Surrogate-model predictions

1. wurtzite AlN (space group P63mc), Hf on Al's site next to Mn on Al's site: ML-estimated HSE06 (remark: shallow levels aren't counted) E_CBM - E(0/-) 0.46 eV
2. GaN, silver-for-gallium substitution complexed with the gallium self-interstitial: ML-HSE06 (remark: shallow levels aren't counted) E_CBM - E(2+/+) 3.07 eV
3. MgO, gallium-for-magnesium substitution complexed with a sulfur-for-oxygen substitution: ML-HSE06 (remark: shallow levels aren't counted) E_CBM - E(3+/+) 6.5 eV
4. monoclinic ordered Hf0.5Zr0.5O2 (space group Pc, No. 7), indium-for-hafnium substitution complexed with a tantalum-for-zirconium substitution, compositionally ordered alloy: ML-HSE06 (remark: shallow levels aren't counted) E_CBM - E(4-/5-) 0 eV
5. alpha-Al2O3, copper-for-aluminum substitution complexed with a fluorine-for-oxygen substitution: ML-predicted HSE06 (remark: shallow levels aren't counted) E_CBM - E(+/0) 7.09 eV
6. 4H-SiC (space group P63mc), In on C's site next to vanadium (V, which isn't a vacancy) on Si's site: surrogate HSE06 (remark: shallow levels aren't counted) E_CBM - E(+/0) 2.21 eV
7. monoclinic HfO2 (space group P21/c), Lu on Hf's site next to interstitial N: ML-predicted HSE06 (remark: shallow levels aren't counted) E_CBM - E(0/-) 2.86 eV
8. cubic CaF2, phosphorus-for-calcium substitution complexed with a fluorine monovacancy: ML-estimated HSE06 (remark: shallow levels aren't counted) E_CBM - E(2-/3-) 1.02 eV
9. ZnSe, aluminum-for-zinc substitution complexed with a nickel-for-zinc substitution: estimated HSE06 (remark: shallow levels aren't counted) E_CBM - E(+/0) 0.92 eV
10. cubic Sc2O3, scandium monovacancy complexed with carbon at an interstitial site: ML-HSE06 (remark: shallow levels aren't counted) E_CBM - E(2-/3-) 1.2 eV
11. Si, substitutional zinc atom complexed with vanadium at an interstitial site: ML-HSE06 (remark: shallow levels aren't counted) E_CBM - E(+/0) 0.7 eV